# Properties predicted by machine learning (not first-principles results)

Task: estimate the ML-r²SCAN result for the Ag$_{3}$Al/alumina interface (remark: a learned potential made the glass).
Answer: work per unit area to separate the interface without relaxation 0.89 J m-2

Task: estimate the ML-r²SCAN result for the crystalline RuTc/hafnium oxide interface (remark: a learned potential made the glass).
Answer: work per unit area to separate the interface without relaxation 1.90 J m-2

Q: What does ML-r²SCAN give for the iron monoaluminide/alumina interface (remark: a learned potential made the glass)?
A: The work per unit area to separate the interface without relaxation is 1.60 J m-2.

Q: What does ML-r²SCAN give for the crystalline OsRh/hafnium silicate interface, interfacial oxygen 4.5 nm⁻² (remark: a learned potential made the glass)?
A: The work per unit area to separate the interface without relaxation is 0.89 J m-2.

Task: estimate the ML-r²SCAN result for Pb3Co on amorphous ZrO2 with 7 O/nm² between them (remark: a learned potential made the glass).
Answer: work per unit area to separate the interface without relaxation 2.30 J m-2

Task: estimate the ML-r²SCAN result for the NiZn/hafnium silicate interface, interfacial oxygen 4.5 nm⁻² (remark: a learned potential made the glass).
Answer: work per unit area to separate the interface without relaxation 1.74 J m-2

Task: estimate the ML-r²SCAN result for the crystalline TiRhN$_{2}$/hafnium silicate interface (remark: a learned potential made the glass).
Answer: work per unit area to separate the interface without relaxation 1.10 J m-2

Task: estimate the ML-r²SCAN result for the TlSi$_{3}$/hafnium silicate interface (remark: a learned potential made the glass).
Answer: work per unit area to separate the interface without relaxation 0.66 J m-2

Task: estimate the ML-r²SCAN result for the crystalline Cd$_{3}$ScAg$_{4}$/alumina interface (remark: a learned potential made the glass).
Answer: work per unit area to separate the interface without relaxation 1.43 J m-2

Q: What does ML-r²SCAN give for largely disordered TlMn on amorphous ZrO2 (remark: a learned potential made the glass)?
A: The work per unit area to separate the interface without relaxation is 0.74 J m-2.

Q: What does ML-r²SCAN give for the HfIr/hafnium oxide interface, interfacial oxygen 7 nm⁻² (remark: a learned potential made the glass)?
A: The work per unit area to separate the interface without relaxation is 3.97 J m-2.

Task: estimate the ML-r²SCAN result for the HfLu/alumina interface (remark: a learned potential made the glass).
Answer: work per unit area to separate the interface without relaxation 4.00 J m-2

Task: estimate the ML-r²SCAN result for crystalline PtAlN2 on amorphous Al2O3 (remark: a learned potential made the glass).
Answer: work per unit area to separate the interface without relaxation 1.99 J m-2

Q: What does ML-r²SCAN give for the MgMo/zirconia interface, interfacial oxygen 2 nm⁻² (remark: a learned potential made the glass)?
A: The work per unit area to separate the interface without relaxation is 2.90 J m-2.

Task: estimate the ML-r²SCAN result for the crystalline NbYC$_{2}$/zirconia interface (remark: a learned potential made the glass).
Answer: work per unit area to separate the interface without relaxation 2.98 J m-2

Task: estimate the ML-r²SCAN result for the Co$_{3}$Pt/zirconia interface, interfacial oxygen 2 nm⁻² (remark: a learned potential made the glass).
Answer: work per unit area to separate the interface without relaxation 2.30 J m-2

Q: What does ML-r²SCAN give for the largely disordered AlCd/zirconia interface (remark: a learned potential made the glass)?
A: The work per unit area to separate the interface without relaxation is 1.89 J m-2.

Q: What does ML-r²SCAN give for the BaAu/zirconia interface (remark: a learned potential made the glass)?
A: The work per unit area to separate the interface without relaxation is 2.15 J m-2.

Task: estimate the ML-r²SCAN result for the Be$_{3}$Ni/hafnium oxide interface (remark: a learned potential made the glass).
Answer: work per unit area to separate the interface without relaxation 3.35 J m-2

Task: estimate the ML-r²SCAN result for the IrCu/silica interface (remark: a learned potential made the glass).
Answer: work per unit area to separate the interface without relaxation 0.57 J m-2

Q: What does ML-r²SCAN give for the Ru$_{3}$V/hafnium silicate interface (remark: a learned potential made the glass)?
A: The work per unit area to separate the interface without relaxation is 1.37 J m-2.

Q: What does ML-r²SCAN give for the crystalline W$_{3}$HfN$_{4}$/alumina interface, interfacial oxygen 7 nm⁻² (remark: a learned potential made the glass)?
A: The work per unit area to separate the interface without relaxation is 3.40 J m-2.

Task: estimate the ML-r²SCAN result for the MoIr/hafnium silicate interface (remark: a learned potential made the glass).
Answer: work per unit area to separate the interface without relaxation 1.61 J m-2

Task: estimate the ML-r²SCAN result for the Ta$_{3}$Mn/hafnium silicate interface (remark: a learned potential made the glass).
Answer: work per unit area to separate the interface without relaxation 2.18 J m-2

Q: What does ML-r²SCAN give for Co3Nb on amorphous Al2O3 (remark: a learned potential made the glass)?
A: The work per unit area to separate the interface without relaxation is 2.09 J m-2.

Q: What does ML-r²SCAN give for W3Pb on amorphous ZrO2 (remark: a learned potential made the glass)?
A: The work per unit area to separate the interface without relaxation is 0.55 J m-2.

Task: estimate the ML-r²SCAN result for the crystalline BiC/hafnium oxide interface, interfacial oxygen 7 nm⁻² (remark: a learned potential made the glass).
Answer: work per unit area to separate the interface without relaxation 2.41 J m-2

Q: What does ML-r²SCAN give for AuMo on amorphous ZrO2 (remark: a learned potential made the glass)?
A: The work per unit area to separate the interface without relaxation is 1.28 J m-2.

Q: What does ML-r²SCAN give for the Bi$_{3}$Lu/alumina interface (remark: a learned potential made the glass)?
A: The work per unit area to separate the interface without relaxation is 0.97 J m-2.

Q: What does ML-r²SCAN give for Au3Al on amorphous ZrO2 (remark: a learned potential made the glass)?
A: The work per unit area to separate the interface without relaxation is 1.52 J m-2.

Task: estimate the ML-r²SCAN result for the crystalline W$_{3}$Sc/zirconia interface (remark: a learned potential made the glass).
Answer: work per unit area to separate the interface without relaxation 4.13 J m-2

Q: What does ML-r²SCAN give for the crystalline Zn$_{3}$Ru/hafnium oxide interface, interfacial oxygen 7 nm⁻² (remark: a learned potential made the glass)?
A: The work per unit area to separate the interface without relaxation is 3.07 J m-2.